# Values estimated by a neural network

Q: What does ML-r²SCAN and r²SCAN+rVV10 give for yttrium sesquisulfide (No. 12)?
A: The refractive index is 2.38.

Q: What does ML-r2SCAN give for C₁₀H₁₂N₈O₄ (No. 156)?
A: The refractive index is 1.67.

Task: estimate the ML-HSE06, of the electrons alone, at long wavelengths result for nickel niobate (No. 62).
Answer: refractive index 2.27

Task: estimate the ML-HSE06 result for GaReTeO₆ (No. 102).
Answer: refractive index 2.48

Task: estimate the ML-PBEsol+U, on the structure from r²SCAN+rVV10, of the electrons alone, at long wavelengths result for Cs₂GeSnTe₄ (No. 70).
Answer: refractive index 2.66

Q: What does ML-HSE06 give for the neodymium titanium tin oxide Nd₄Ti₃Sn₃O₁₈ (No. 8)?
A: The refractive index is 2.11.

Task: estimate the ML-HSE06, on the structure from r²SCAN+U, of the electrons alone, at long wavelengths result for the copper titanium oxide CuTi₁₁O₂₄ (No. 146).
Answer: refractive index 2.57

Task: estimate the ML-HSE06 result for GdAs₂O₄ (No. 15).
Answer: refractive index 1.99